Predictions of a model fitted to DFT for real and hypothetical materials

With an ML model of a dielectric-dependent hybrid+SOC, we obtain for β-Al0.75In0.5Ga0.75O3/β-Al1.5Ga0.5O3 on β-Al0.75Ga1.25O3(001) (remark: this method failed a lab check) a conduction band discontinuity ΔE_c (positive if higher in β-Al1.5Ga0.5O3) of 1.37 eV.

With ML-DFT-r2SCAN, we obtain for In2ZrS5 (P-3m1, No. 164) a formation energy per atom of -1.08 eV atom⁻¹.

With ML-DFT-r2SCAN, we obtain for a (11-23)-oriented surface of ordered TaAl0.5In1.5 (P6_3/mmc, No. 194) a surface energy γ of 1.11 J m⁻².

With ML-DFT-r2SCAN, we obtain for V2RhNb3 (Cmmm, No. 65) an estimated bandgap of 0.00 eV.

Calculations on GdCd4O(BO3)3 (Cm, No. 8) with ML-DFT-r2SCAN yield a hole effective mass m_p* of 2.86 m_0.

Calculations on Mg on Na's site in NaDySe2 (R-3m) with ML-r²SCAN+rVV10 with HSE06 band edges (remark: further charges may be stable; 4f levels left out) yield a charge-state transition level (1+/0) referenced to the VBM of 2.60 eV.

Calculations on amorphous P0.78H0.22 (density 2.316 g/cm³) with ML-r²SCAN+rVV10 (remark: a learned potential made the glass) yield a formation energy of 0.21 eV atom⁻¹.

Calculations on the GaAsSb (Sb fraction 0.3125)/AlAsSb (Sb fraction 0.5625) heterojunction, strained to InAs (001) with ML-HSE06+SOC (remark: this method failed a lab check) yield a conduction band discontinuity ΔE_c (positive if higher in AlAs0.4375Sb0.5625) of 0.74 eV.

Calculations on a-SiO2/a-HfO2 (oxide layer: 50% Ba + 50% Li) with ML-DFT-r2SCAN (remark: a learned potential made the glass; this method failed a lab check; the HfO2 is largely crystalline) yield a Vth change of -1.199 V.

Calculations on double perovskite strontium yttrium tantalate with ML-r²SCANh yield a static dielectric constant of 26.0.

Calculations on NbSn2 in contact with InP (001) with ML-DFT-r2SCAN yield a γ_int of 0.75 J m⁻².

With an ML model of a dielectric-dependent hybrid+SOC, we obtain for Ba0.5Sr0.5Zr0.5Sn0.5O3/Ba0.5Pb0.5Zr0.5Hf0.5O3 on Ba0.5Pb0.5Zr0.5Hf0.5O3(001) (remark: this method failed a lab check) a valence band discontinuity ΔE_v (positive if higher in Ba0.5Sr0.5Zr0.5Sn0.5O3) of -0.91 eV.